Task: estimate the ML-r2SCAN+rVV10 result for the (Be_O + O_Be) defect complex in Be3Ba2O5 (P21, No. 4) (charge: 0).
Answer: energy required to interchange two atoms on nearby lattice sites 7.88 eV

Q: What does ML-DFT-HSE06 give for BiRb (P21/c, No. 14)?
A: The predicted energy band gap is 0.80 eV.